ML estimates for real and hypothetical materials (not first-principles results).

| Compound | Functional | Remark | Result |
|---|---|---|---|
| Re3W on an a-ZrO2 substrate | ML-DFT-r2SCAN | a learned potential made the glass | rigid work of separation 3.00 J/m^2 |
| In0.58Si0.25Ge0.17O1.71 glass | ML-r2SCAN with HSE06's shift | a learned potential made the glass; this method failed a lab check | predicted Tauc band gap 3.08 eV |